Surrogate-model predictions for real and hypothetical materials (not simulated directly):

crystal, functional, remark, static relative permittivity
amorphous Si62Sc14Al12B12 oxynitride with 62% N, ML-r2SCAN, a learned potential made the glass, 8.9
a-AlTaZrOx (Al:Ta:Zr = 69:23:8), ML-r2SCAN, a learned potential made the glass, 12.0
a-ZnSiOx (Zn:Si = 87:13), ML-r2SCAN, a learned potential made the glass, 11.0
a-B–Te (29 at.% B and 71 at.% Te), ML-r2SCAN, a learned potential made the glass, 17.5
"a-Mg-Al-Si-Zr-O-N (cation ratio Mg:Al:Si:Zr = 32:29:29:10, N/(N+O) = 0.5)", ML-r2SCAN, a learned potential made the glass, 11.0
"a-Si-Al-Ba-O-N (cation ratio Si:Al:Ba = 67:18:15, N/(N+O) = 0.59)", ML-r2SCAN, a learned potential made the glass, 9.3
amorphous La52Al48 oxynitride with 7% N, ML-r2SCAN, a learned potential made the glass, 18.0
a-ZrTiBaOx (Zr:Ti:Ba = 44:30:26), ML-r2SCAN, a learned potential made the glass, 19.3
amorphous Al49Ti31Hf20 oxide, ML-r2SCAN, a learned potential made the glass, 15.9
amorphous B72Pd24N4 at 2.383 g/cm³, ML-r2SCAN, a learned potential made the glass, 17.0
"a-Y–Te–Se (22 at.% Y, 48 at.% Te and 30 at.% Se)", ML-r2SCAN, a learned potential made the glass, 24.2
a-AlLaBaSiOx (Al:La:Ba:Si = 41:30:22:7), ML-r2SCAN, a learned potential made the glass, 14.4
a-AlHfNbSiOx (Al:Hf:Nb:Si = 59:32:7:2), ML-r2SCAN, a learned potential made the glass, 12.9
amorphous Hf80Al20 oxynitride with 11% N, ML-r2SCAN, a learned potential made the glass, 18.5
"a-Ge–Si–Sb–Se (31 at.% Ge, 41 at.% Si, 21 at.% Sb and 7 at.% Se)", ML-r2SCAN, a learned potential made the glass, 20.4
a-NbZrLaBiOx (Nb:Zr:La:Bi = 31:31:21:17), ML-r2SCAN, a learned potential made the glass, 24.7